Surrogate-model predictions (not calculations):

Crystal & Symmetry & Functional & CBM effective mass [m0] \\
\hline
GeSeO₄ & P2₁/m, monoclinic & ML-DFT (r2SCAN) & 0.8 \\
LiInGa₂S₄ & P4₂/nmc, tetragonal & ML-DFT (r2SCAN) & 0.5 \\
Cs₄TlSbCl₁₂ & I4₁/amd, tetragonal & ML-r²SCAN+rVV10 & 1.0 \\
NaCs₂Br₃ & Immm, orthorhombic & ML-r²SCAN+rVV10 & 0.4 \\